C10PdSeTiV3 (No. 62) was studied in ML-DFT (r2SCAN), where its electrical resistivity at 300 K equals 38 uOhm cm. Within ML-DFT (r2SCAN), an OY4Zn2(010) slab (No. 12) is found to have a work function of 3.1 eV.